{"compound": "SnW on amorphous ZrO2", "method": "ML-r2SCAN", "remark": "a learned potential made the glass", "ideal work of separation with unrelaxed surfaces [J m-2]": 0.45}